Estimated by a model fitted to DFT

crystal & functional & work of separation (WoS) [J/m^2] \\
\hline
nickel monosilicide (001) [Pnma]/ruthenium dioxide (100) [P4$_2$/mnm] & ML-estimated r2SCAN+rVV10 & 2.96 \\